These calculated values have been blurred a little, so none is exact

monoclinic O2Zr (P2_1/c, #14), C_{O}–C_{O} complex / approximate HSE06 hybrid DFT (remark: a level of C_O–C_O may be missing) / E_bind (C_{O}^{-2} + C_{O}^{+3} ⇌ (C_{O}–C_{O})^{+1}, positive if bound) 5.47 eV
C-type O3Sc2, V_{O}–N_{O} complex / approximate HSE06 hybrid DFT (remark: N_O–v_O(+6) may not be converged) / E_bind (N_{O}^{+4} + V_{O}^{+2} ⇌ (N_{O}–V_{O})^{+6}, positive if bound) -1.23 eV
Cu2O (Pn-3m), Mg migration by the interstitial mechanism, cuprite, charge +2 / approximate r2SCAN meta-GGA (remark: The lowest form's or the saddle's largest moves, in the smaller cell and then in HSE06, add up to over 0.8 Å, so HSE06's value is less sure) / 3D migration barrier 0.57 eV
4H-CSi, Si_{C}–Cl_{C} complex / approximate HSE06 hybrid DFT / charge-state transition level (+1/0) referenced to the VBM 2.9 eV
HfZrO4 (Pc), N on O's site next to a vacancy of O, an ordered alloy / approximate HSE06 hybrid DFT (remark: N_O–v_O(+5) may not be converged; a level of N_O–v_O may be missing) / charge-state transition level (+5/+3) referenced to the VBM 1.45 eV
ferroelectric orthorhombic HfO2, V_{O}–C_{O} complex / approximate HSE06 hybrid DFT / E_bind (C_{O}^{+1} + V_{O}^{+2} ⇌ (C_{O}–V_{O})^{+3}, positive if bound) 0.63 eV
diamond (C), S_{C}–O_{C} complex / approximate HSE06 hybrid DFT (remark: O_C–S_C(-1) has rearranged away from the named sites) / E_bind (O_{C}^{-1} + S_{C}^{0} ⇌ (O_{C}–S_{C})^{-1}, positive if bound) 6.4 eV
beta-Ga2O3 (C2/m), Fe on Ga's site next to Sn on Ga's site / approximate HSE06 hybrid DFT / E_bind (Fe_{Ga}^{-1} + Sn_{Ga}^{+1} ⇌ (Fe_{Ga}–Sn_{Ga})^{0}, positive if bound) 0.39 eV
rhombohedral FOY, Ca–vacancy pair moving on the Y sublattice, q=-4 / approximate r2SCAN meta-GGA (remark: The guest and the vacancy have formal charges of one sign, so they may repel, and be kept together only by the definition) / 2D migration barrier in the (0 0 1) plane 3.08 eV
diamond cubic Si, point defect Ag_{Si} / approximate HSE06 hybrid DFT / charge-state transition level (+1/0) referenced to the VBM 0.19 eV
BN (F-43m), Si migration by the interstitial mechanism, zinc-blende, charge 0 / approximate HSE06 hybrid DFT (remark: At the highest saddle the closed shell isn't the lowest electronic state) / 3D migration barrier 5.7 eV
ordered crystalline GaInO4Zn, S hopping between interstitial positions, q=+2 / approximate r2SCAN meta-GGA / migration barrier along [0 1 0] 1.16 eV
zinc blende GaSb, Si_{Sb}–Si_{Sb} complex / approximate HSE06 hybrid DFT / E_bind (neutral defects, positive if bound) -0.67 eV
zinc blende AsGa (F-43m, #216), O_{As}–Cu_{Ga} complex / approximate HSE06 hybrid DFT / E_bind (Cu_{Ga}^{-2} + O_{As}^{+1} ⇌ (Cu_{Ga}–O_{As})^{-1}, positive if bound) 1.39 eV
corundum (Al2O3), point defect V_{Al} / approximate HSE06 hybrid DFT (remark: v_Al can rearrange into a lower defect) / charge-state transition level (−2/−3) referenced to the VBM 1 eV
zinc-blende SiGe (F-43m), interstitial H next to interstitial H, an ordered alloy / approximate HSE06 hybrid DFT / E_bind (Fermi energy at the conduction band edge, positive if bound) 0.28 eV
alpha-quartz SiO2 (P3221), Al on Si's site next to S on O's site / approximate HSE06 hybrid DFT / charge-state transition level (0/−1) referenced to the VBM 2.79 eV
orthorhombic N2OSi2, Pd hopping between interstitial positions, q=+1, unpaired electrons: 1 / approximate r2SCAN meta-GGA / migration barrier along [0 0 1] 0.3 eV
ZB InP, O_{P}–N_{P} complex / approximate HSE06 hybrid DFT / E_bind (neutral defects, positive if bound) 0.27 eV
beta-N4Si3, Ti_{Si}–P_{Si} complex / approximate HSE06 hybrid DFT (remark: some electrons of P_Si–Ti_Si(-4) may be the host's own; P_Si–Ti_Si(-4) may not be converged; some electrons of P_Si(-3) may be the host's own) / E_bind (P_{Si}^{-3} + Ti_{Si}^{-1} ⇌ (P_{Si}–Ti_{Si})^{-4}, positive if bound) -1.05 eV
wurtzite GaN (P6_3mc, #186), Sc_{Ga}–As_{N} complex / approximate HSE06 hybrid DFT / E_bind (Fermi energy at mid-gap, positive if bound) -0.03 eV
tetragonal O3SrTi, Br hopping between interstitial positions, q=-1 / approximate HSE06 hybrid DFT (remark: r2SCAN's barrier changed by +0.34 eV from the smaller supercell to the larger, so it may not be converged in the cell's size) / 3D migration barrier 2.31 eV
zircon (O4SiZr), P_{Si}–La_{Zr} complex / approximate HSE06 hybrid DFT / E_bind (La_{Zr}^{0} + P_{Si}^{+1} ⇌ (La_{Zr}–P_{Si})^{+1}, positive if bound) 0.15 eV
ZnSe (F-43m), Hf migration by the interstitial mechanism, zinc-blende, charge +2 / approximate r2SCAN meta-GGA / 3D migration barrier 0.14 eV
rock salt MgO, Ge hopping between interstitial positions, q=+2 / approximate r2SCAN meta-GGA / 3D migration barrier 2.15 eV
garnet Al5O12Y3, Ni hopping between interstitial positions, q=+2, unpaired electrons: 2 / approximate r2SCAN meta-GGA / 3D migration barrier 0.87 eV
fluorite-type NiSi2, B hopping between interstitial positions / approximate r2SCAN meta-GGA / barrier to migration along, but not necessarily only along, [1 0 0] 0.07 eV
rutile GeO2 (P4_2/mnm, #136), N_{O}–F_{O} complex / approximate HSE06 hybrid DFT / E_bind (neutral defects, positive if bound) 2.11 eV
orthorhombic F3Y, Co hopping between interstitial positions, q=0, unpaired electrons: 1 / approximate r2SCAN meta-GGA / migration barrier along [0 1 0] 0.18 eV
cubic CaF2, F_{i}–La_{Ca} complex / approximate HSE06 hybrid DFT / charge-state transition level (+1/0) under the CBM 7.49 eV
HfO4Si (I4_1/amd, #141), La_{Hf}–B_{Si} complex / approximate HSE06 hybrid DFT / E_bind (B_{Si}^{0} + La_{Hf}^{-1} ⇌ (B_{Si}–La_{Hf})^{-1}, positive if bound) 0.42 eV
zinc blende SZn (F-43m, #216), point defect Ag_{Zn} / approximate HSE06 hybrid DFT / charge-state transition level (+1/0) referenced to the VBM -0.31 eV